Machine-learning estimates, not calculations

With estimated HSE06, we obtain for a missing O atom beside In replacing a La atom in hexagonal La2O3 [P-3m1] an energy released by the reaction In_La(0) + v_O(0) → In_La–v_O(0) of 0.77 eV.
With surrogate HSE06, we obtain for the Zr-on-Si substitution in the first coordination shell of substitutional W on the Si site in hafnon, HfSiO4 a binding energy associated with W_Si(+1) + Zr_Si(0) → W_Si–Zr_Si(+1) of 0.11 eV.
Calculations on the Zn_In-Co_i complex in zinc-blende InP with ML-estimated HSE06 yield a binding energy for Zn_In(-1) + Co_i(+2) → Zn_In–Co_i(+1) of 0.9 eV.
With surrogate HSE06, we obtain for the Cr interstitial paired with one Sc atom in place of a host Zn atom at nearest-neighbour distance in zinc-blende ZnS [F-43m] a binding energy for Sc_Zn(0) + Cr_i(0) → Sc_Zn–Cr_i(0) of 0.87 eV.
With estimated HSE06, we obtain for a K_Cu substitution paired with a Nb_Cu substitution in cuprite Cu2O a Fermi-level-dependent binding energy at the valence band's top of 0.19 eV.
With ML-estimated HSE06, we obtain for Cu on C's site next to Te on Si's site in 3C-SiC a complex binding energy, Cu_C(-3) + Te_Si(+2) → Cu_C–Te_Si(-1) of 3.24 eV.
With estimated HSE06, we obtain for Cu at an interstitial site and interstitial C on neighbouring sites in rutile GeO2 a binding energy for E_F pinned at the conduction band's bottom of 1.53 eV.
Calculations on indium in place of one gallium atom paired with lanthanum at a gallium site in β-Ga2O3 with ML-estimated HSE06 yield a fixed-charge binding energy (q = +1) of 0.01 eV.
With estimated HSE06, we obtain for a single Mo atom replacing In next to the W_In substitutional defect in c-In2O3 a stabilization energy of the pair in Mo_In(+2) + W_In(+3) → Mo_In–W_In(+5) of -1.87 eV.
With surrogate HSE06, we obtain for a nearest-neighbor pair of Br in place of one C atom and a Be_C substitution in diamond a complex binding energy, Be_C(-1) + Br_C(+1) → Be_C–Br_C(0) of 5.14 eV.
With ML-predicted HSE06, we obtain for a Na atom at an interstitial site beside a Cu interstitial in silicon a complex binding energy for total charge 0 of 0.37 eV.
Calculations on Mg on Ga's site next to P on Ga's site in zinc-blende GaAs with estimated HSE06 yield a binding energy of the pair in charge state -1 of 0.21 eV.
Calculations on N on the P sublattice and the Cu interstitial on neighbouring sites in zinc-blende GaP with estimated HSE06 yield a binding energy (positive if they attract) (N_P(0) + Cu_i(-1) → N_P–Cu_i(-1)) of 0.59 eV.
With ML-HSE06, we obtain for the La_Al substitutional defect next to Sn on the Al sublattice in θ-Al2O3 a complex binding energy with E_F at the conduction band's bottom of 0.33 eV.
Calculations on an extra Be atom between lattice sites adjacent to the Lu_Si substitutional defect in β-Si3N4 with surrogate HSE06 yield an energy gain upon Lu_Si(-1) + Be_i(0) → Lu_Si–Be_i(-1) of 0.55 eV.
Calculations on the F_O-Be_i pair in α-quartz SiO2 with estimated HSE06 yield a charge-neutral pair binding energy of 1.54 eV.
Calculations on Ca on the Ga site paired with a Nb atom occupying a Ga site in wurtzite GaN with estimated HSE06 yield a binding energy (attraction positive) for Ca_Ga(-1) + Nb_Ga(+2) → Ca_Ga–Nb_Ga(+1) of 1.23 eV.
Calculations on one Cr atom in an interstitial position adjacent to the F_i defect in bixbyite Sc2O3 with ML-estimated HSE06 yield a binding energy at E_F = mid-gap of 0.89 eV.
With surrogate HSE06, we obtain for the Lu_Zn-Ta_Zn complex in wurtzite ZnO [P63mc] a binding energy when E_F lies at the conduction band's bottom of -0.3 eV.
With ML-predicted HSE06, we obtain for an extra, interstitial Fe atom beside a Sc_Hf substitution in ferroelectric orthorhombic HfO2 an energy released by the reaction Sc_Hf(-1) + Fe_i(0) → Sc_Hf–Fe_i(-1) of 0.19 eV.
Calculations on a F interstitial paired with interstitial Na in rutile TiO2 with surrogate HSE06 yield a binding energy (positive if they attract) (F_i(0) + Na_i(+1) → F_i–Na_i(+1)) of 0.16 eV.
With ML-predicted HSE06, we obtain for Be on Sn's site next to F on O's site in litharge-type SnO a binding energy of the -1 complex of 0.73 eV.
With estimated HSE06, we obtain for the nearest-neighbour pair of As at a site normally held by O and Ca at a site normally held by Mg in MgO [Fm-3m] a binding energy (attraction positive) for As_O(0) + Ca_Mg(0) → As_O–Ca_Mg(0) of 0.07 eV.
With surrogate HSE06, we obtain for one Na atom in an interstitial position immediately neighbouring a single Y atom replacing Ga in InGaZnO4 [P2/m] (an ordered alloy) a pair binding energy at total charge +1 of 0.11 eV.
Calculations on a nearest-neighbor pair of substitutional W on the Ga sublattice and O replacing a Sb atom in zinc-blende GaSb with estimated HSE06 yield a binding energy of the +1 complex of 0.67 eV.
Calculations on Na on Zr's site next to a vacancy of Zr in ZrSiO4 [I41/amd] with estimated HSE06 yield a binding energy associated with Na_Zr(-1) + v_Zr(+1) → Na_Zr–v_Zr(0) of 1.56 eV.
With ML-predicted HSE06 hybrid DFT, we obtain for In on Ge's site next to interstitial vanadium (V, which isn't a vacancy) in diamond-cubic Ge [Fd-3m] a pairing energy (In(Ge)′ + vanadium(i)^• → (In(Ge)–vanadium(i))^×, energy released on pairing) of 0.54 eV.
With ML-estimated HSE06, we obtain for an As_Zr substitution paired with a C atom at an interstitial site in m-ZrO2 a binding energy (positive if they attract) (Fermi level at mid-gap) of 1.42 eV.
Calculations on a complex of C at a Si site and Sr replacing a Si atom in zinc-blende SiGe [F-43m] (an ordered alloy) with ML-predicted HSE06 yield a pair binding energy (C_Si(0) + Sr_Si(0) → C_Si–Sr_Si(0)) of 0.73 eV.
Calculations on the nearest-neighbour pair of the Re-on-Ti substitution and the Cu interstitial in tetragonal SrTiO3 [I4/mcm] with ML-predicted HSE06 yield a stabilization energy of the pair in Re_Ti(0) + Cu_i(+1) → Re_Ti–Cu_i(+1) of 0.17 eV.
Calculations on one Ga atom in place of a host Al atom paired with the Fe_Al substitutional defect at nearest-neighbour distance in wurtzite AlN [P63mc] with ML-HSE06 yield a binding energy (positive if they attract) (between neutral defects) of -0.02 eV.
Calculations on S on the Se sublattice next to Ta at a site normally held by Zn in zinc-blende ZnSe [F-43m] with estimated HSE06 yield a binding energy (positive if they attract) (Fermi level at the conduction band's bottom) of 0.22 eV.